Estimated by a model fitted to DFT

low quartz (silica), Ge_Si-Se_O complex by ML-HSE06 → Eb (Ge_Si⁰ + Se_O⁺¹ ⇌ (Ge_Si–Se_O)⁺¹, positive = bound) 0.49 eV